Within ML-r²SCAN+rVV10, amorphous SnSeS (atomic ratio Sn:Se:S = 31:19:50) (remark: a learned potential made the glass) is found to have a mass density (ρ) of 4.10 g/cm3. Within ML-r2SCAN meta-GGA, Al and Mo on each other's sites in MoPt9Al2 (space group P4/mmm) (charge: 0) is found to have a formation energy of a close antisite pair of -0.02 eV. Within ML-r2SCAN meta-GGA, LiBaB3O6 (space group Cc, #9) is found to have an ε_∞ of 2.61. Within ML-r²SCAN+rVV10 with HSE06 band edges, calcium orthostannate (101) on top of gadolinium tantalate (010) (remark: 4f levels left out) is found to have a valence band discontinuity ΔE_v (positive if higher in Ca2SnO4) of 0.68 eV.